Properties predicted by machine learning for possibly hypothetical materials

ML-r²SCAN run on Si₂Sn₂Th (No. 127) finished: plasma energy ħω_p = 4.60 eV
ML-r2SCAN+rVV10 run on MnSe₅Ta₂ (No. 63) finished: plasma energy ħω_p = 1.39 eV